Estimates for ideal, clean interfaces

With ML-predicted r2SCAN+rVV10, we obtain for a gallium(III) selenide (010)/calcium sulfide (100) junction a work of separation of 0.6 J/m².
With ML-predicted r2SCAN+rVV10, we obtain for an YIr2(100)/magnesium silicon arsenide (101) junction (remark: this method failed a lab check: work of separation) a work of separation of 2.52 J/m².
With ML-predicted r2SCAN+rVV10, we obtain for an Ir4Si5(10-1)/thallium(0001) junction a work of separation of 1.49 J/m².
With ML-predicted r2SCAN+rVV10, we obtain for I4/mmm Y2BiO2(001) on P63/mmc Tm(10-10) a work of separation of 2.65 J/m².